Rough figures, taken from calculations and perturbed at random.

For a solid solution of beryllium in tungsten at a temperature of 800 K, the approximate r2SCAN meta-GGA most negative segregation energy is about -2.3 eV.
The predicted most negative segregation energy for Ti in Ru at 650 K, using approximate r2SCAN meta-GGA, is about -0.23 eV.
Approximate r2SCAN meta-GGA predicts the most negative segregation energy for a solid solution of osmium in silver at a temperature of 450 K to be 0.32 eV.
With exchange and correlation described by approximate r2SCAN meta-GGA, the most negative segregation energy for a solid solution of chromium in copper at a temperature of 800 K is -0.6 eV.
Approximate r2SCAN meta-GGA most negative segregation energy for H in Ni at 550 K: about -0.55 eV.
Using approximate r2SCAN meta-GGA, we find that the most negative segregation energy for Ti in W at 800 K is about 0.0 eV.
According to approximate r2SCAN meta-GGA, the most negative segregation energy for a solid solution of zirconium in molybdenum at a temperature of 500 K equals about -1.09 eV.
[approximate r2SCAN meta-GGA] The most negative segregation energy for the Tl impurity in HCP Co at T = 400 K is -0.67 eV.
In the case of a solid solution of silver in iridium at a temperature of 850 K, the most negative segregation energy from approximate r2SCAN meta-GGA is about -0.79 eV.
This section concerns a solid solution of antimony in titanium at a temperature of 450 K, whose most negative segregation energy in approximate r2SCAN meta-GGA is about -0.5 eV.
In the approximate r2SCAN meta-GGA description of a solid solution of rhenium in gold at a temperature of 400 K, the most negative segregation energy is about -0.21 eV.
For a solid solution of technetium in nickel at a temperature of 650 K, we find the approximate r2SCAN meta-GGA most negative segregation energy to be about -0.4 eV.
Based on approximate r2SCAN meta-GGA, the most negative segregation energy for a solid solution of vanadium in nickel at a temperature of 850 K is estimated at about -0.5 eV.
For the most negative segregation energy for a solid solution of magnesium in nickel at a temperature of 600 K, the approximate r2SCAN meta-GGA value is -0.8 eV.
The most negative segregation energy for the Sc impurity in HCP Co at T = 850 K, according to approximate r2SCAN meta-GGA, is -0.91 eV.
The predicted most negative segregation energy for a solid solution of cadmium in iridium at a temperature of 550 K, using approximate r2SCAN meta-GGA, is -0.95 eV.
